Estimated by a model fitted to DFT

| crystal | case | theory | remark | result |
|---|---|---|---|---|
| wurtzite GaN | defect pair of Mn on the Ga site and Fe on the Ga site (MnGa–FeGa) | estimated HSE06 hybrid DFT | shallow levels aren't counted | ε(+2/+1) − Ev 0.22 eV |
| ferroelectric orthorhombic HfO2 | defect pair of an interstitial Fe atom and an interstitial Cr atom (Fe(i)–Cr(i)) | ML-predicted HSE06 hybrid DFT | shallow levels aren't counted | ε(-1/-2) − Ev 5.25 eV |
| baddeleyite (ZrO2) | defect pair of N on the O site and As on the Zr site (NO–AsZr) | ML-estimated HSE06 hybrid DFT | shallow levels aren't counted | ε(+6/+5) − Ev 0.67 eV |